These calculated values have been blurred a little, so none is exact.

Within the approximate HSE06 approximation, the metastable charge-state transition level (2-/3-) referenced to the VBM for B on N's site next to Si on B's site in h-BN (P63/mmc) (remark: B_N–Si_B(-3) may not be converged) takes the value about 5.11 eV.
Turning to selenium occupying the silicon site at the interface of GaP grown on (001)-oriented silicon (0.84×10¹⁴ per cm²), the approximate r2SCAN energy change on moving the impurity from bulk silicon to the interface amounts to about -0.18 eV.
The approximate r2SCAN number for the energy of segregation per defect of a (10-11) Ru GB with S solute occupying the substitutional site with more free volume is about -0.68 eV.
The approximate r2SCAN number for the 3D migration barrier of Mg_{i} diffusion in AsB (F-43m, zinc-blende, q = +2) is about 2.26 eV.
Estimated impurity segregation energy (interface minus bulk Si0.75Ge0.25) for Cl as an interstitial at the interface of Si0.75Ge0.25 on Si(001) (0.84×10¹⁴ per cm²) (remark: the alloy is an ordered stand-in) (approximate r2SCAN): 0.01 eV.
We consider the OsP2 (010)/InBO3 (10-14) heterointerface, for which the approximate r2SCAN+rVV10 with HSE06 band edges valence band offset of OsP2 with respect to InBO3 is about 2.1 eV.
[approximate r2SCAN with HSE06 band edges] The Φ_Bn for the Mg2Y–Cd2SeTe (001) interface (remark: this method failed its lab check) is 0.1 eV.
In this work, the binding energy E_b (Bi_{Si}[1+] + Bi_{Si}[1+] ⇌ (Bi_{Si}–Bi_{Si})[2+], positive means attraction) for the Bi–Bi complex (Bi_{Si}–Bi_{Si}) in Si-I at the approximate r2SCAN level is about -0.4 eV.
The short answer is that the approximate r2SCAN vacancy formation energy E_f for Ti migration by the vacancy mechanism in W (Im-3m, bcc, on W's site, paired with a vacancy of W) is 4.0 eV.
Approximate HSE06 puts the metastable charge-state transition level (1-/2-) under the CBM for C on O's site next to La on Hf's site in HfZrO4 (Pc, an ordered alloy) at about 2.1 eV.
Within the approximate r2SCAN+rVV10 with HSE06 band edges approximation, the valence band offset of SrFI with respect to CdCl2 for monolayer CdCl2 stacked on monolayer SrFI (remark: this method failed a lab check: barrier for holes) takes the value about 1.8 eV.
Within approximate r2SCAN, the migration barrier E_m in the [0 1 0] direction for Hf_{i} diffusion in GaInO4Zn (P2/m, ordered crystalline, q = +4) (remark: In r2SCAN a form with the displaced host atom further from the guest, or the host further rearranged, lies up to 0.9 eV below the lowest compact form) comes to 1.19 eV.
If approximate r2SCAN is used for C migration by the interstitial mechanism in MoS2 (P63/mmc, bulk 2H, charge 0), the resulting migration barrier ΔE_m in all three dimensions (upper limit) is about 2.43 eV.
Evaluating the binding energy E_b (neutral pair from neutral constituents, positive means attraction) for the Ti–F complex (Ti_{Si}–F_{C}) in 4H-CSi (P6_3mc) with approximate HSE06 gives about 1.5 eV.
Approximate r2SCAN+rVV10 with HSE06 band edges | monolayer HfSe2 stacked on monolayer Mo0.5W0.5Te2 (remark: this method failed a lab check: barrier for holes) | valence band offset of Mo0.5W0.5Te2 with respect to HfSe2 | 0.92 eV
System: PtSeTe on WTeS; functional: approximate r2SCAN+rVV10 with HSE06 band edges; conduction band offset of PtSeTe with respect to WTeS: 0.50 eV.
If approximate HSE06 is used for an oxygen–hafnium divacancy (V_{O}–V_{Hf}) in ordered Hf0.5Zr0.5O2 (Pc, an ordered alloy) (remark: v_Hf can rearrange into a lower defect), the resulting binding energy E_b (V_{Hf}[4-] + V_{O}[1+] ⇌ (V_{Hf}–V_{O})[3-], positive means attraction) is about 1.13 eV.
Using approximate HSE06, we find that the binding energy E_b (Fermi level at the valence band maximum, positive means attraction) for the C–B complex (C_{Si}–B_{Si}) in β-N4Si3 is about 0.5 eV.
